{"formula": "Ba2MgIn4Ag4Pt5", "sg": "P-4m2", "xc": "ML-DFT (r2SCAN)", "reflectance at the dip [%]": 39}
{"formula": "La₂Ni₄Sb₃P", "sg": "P4̄m2, no. 115", "xc": "ML-DFT (r2SCAN)", "reflectance at the dip [%]": 41}
{"formula": "intermetallic Ca₂Cu₃AuGa₄", "sg": "P4̄m2, no. 115", "xc": "ML-DFT (r2SCAN)", "reflectance at the dip [%]": 63}
{"formula": "NiCu4Al5", "sg": "P4/mmm", "xc": "ML-DFT (r2SCAN)", "reflectance at the dip [%]": 63}